{"compound": "monolayer MoSi2N4 on Ni(111)", "method": "ML-r2SCAN+rVV10", "unrelaxed work of adhesion [J m-2]": 0.52}
{"compound": "Yb3Si5(10-10)/PtCoO2(01-12), fit 2", "method": "ML-r2SCAN+rVV10", "remark": "this method failed a lab check", "work of interfacial separation [J m-2]": 2.56}
{"compound": "Be6Cr3Co8Si3Ge10", "space_group": "F-43m", "method": "ML-r2SCAN", "predicted VBM–CBM gap [eV]": 0.00}
{"compound": "a-Ge0.03Si0.11Te0.1Se0.76", "method": "ML-r2SCAN+rVV10", "remark": "a learned potential made the glass", "density ρ [g/cm3]": 4.13}
{"compound": "C8H10Na2N2Zn", "space_group": "C2/c", "method": "ML-r2SCAN+rVV10", "electron effective mass m* [mₑ]": 3.0}
{"compound": "amorphous S15Ga3Se82", "method": "an ML model of a learned potential", "density ρ [g/cm3]": 3.81}
{"compound": "ordered K2Na2Mg0.5Zn0.5TeO6", "space_group": "P-1", "method": "ML-HSE06", "predicted VBM–CBM gap [eV]": 4.01}
{"compound": "(110)-oriented Cu(YF4)2 surface", "space_group": "C2/m", "system": "from the bulk band edges", "method": "ML-HSE06", "IP [eV]": 9.10}
{"compound": "KYC8O8", "space_group": "P4/mcc", "method": "ML-r2SCAN", "electron effective mass m* [mₑ]": 1.79}
{"compound": "Ba6Na3Li3CdH9Cl11", "space_group": "R-3m", "method": "ML-r2SCAN", "hole effective mass m_h* [mₑ]": 3.4}
{"compound": "CaSc4Ge3O13", "space_group": "Pcca", "method": "ML-r2SCAN", "isotopically pure average lattice thermal conductivity at 300 K (r2SCAN, BTE) [W/(m K)]": 3.8}
{"compound": "(10-2)-oriented AgBiMnSeO6 surface", "space_group": "P21", "method": "ML-r2SCAN", "IP [eV]": 4.86}
{"compound": "Al8Fe7Si8OsPt15", "space_group": "C2/m", "method": "ML-r2SCAN", "K_0 [GPa]": 189}
{"compound": "crystalline PdRu on amorphous HfO2 with 4.5 O/nm² between them", "method": "ML-r2SCAN", "remark": "a learned potential made the glass; this method failed a lab check", "metal gate effective work function [eV]": 5.51}
{"compound": "lithium palladium oxide (Li2PdO2)", "space_group": "Immm", "system": "C_O", "method": "ML-r2SCAN with HSE06 band edges", "remark": "further charges may be stable", "trap level E_t − E_v (0/+) [eV]": 0.94}
{"compound": "(001)-oriented Nd2Al4TeO11 surface", "space_group": "Pmmn", "system": "from the bulk band edges", "method": "ML-HSE06", "remark": "4f levels left out", "IP [eV]": 6.53}
{"compound": "copper(111)/1L-SnSe2", "method": "ML-r2SCAN+rVV10 with HSE06 band edges", "remark": "this method failed a lab check", "electron Schottky barrier [eV]": 0.02}
{"compound": "scandium cobalt arsenide (Sc6CoAs2)", "space_group": "P-62m", "method": "ML-r2SCAN", "E_f [eV/atom]": -0.79}
{"compound": "calcium magnesium rhodium oxide (Ca3MgRhO6)", "space_group": "R-3c", "method": "ML-HSE06", "predicted VBM–CBM gap [eV]": 1.25}
{"compound": "AlxGa1−xP (x = 0.5625)/GaP1−xSbx (x = 0.1875) heterostructure, pseudomorphic on GaAs0.875Sb0.125(110)", "method": "ML-HSE06 with spin–orbit coupling", "remark": "this method failed a lab check", "conduction-band edge of GaP0.8125Sb0.1875 above that of Al0.5625Ga0.4375P [eV]": 0.15}
{"compound": "Fe0.59Ni0.23P0.1C0.08 amorphous alloy", "method": "ML-r2SCAN", "remark": "a learned potential made the glass", "density ρ [g/cm3]": 7.51}
{"compound": "Ca9Ag2P12Rh4", "space_group": "C2/m", "method": "ML-HSE06", "predicted VBM–CBM gap [eV]": 0.00}
{"compound": "I41/amd YSi2(103) on Fm-3m Al(100)", "method": "ML-r2SCAN+rVV10", "remark": "this method failed a lab check", "work of interfacial separation [J m-2]": 1.57}
{"compound": "Fm-3m Cu(111) on Fm-3m FeN(100)", "method": "ML-r2SCAN+rVV10 with HSE06 band edges", "remark": "this method failed a lab check", "electron Schottky barrier [eV]": 0.50}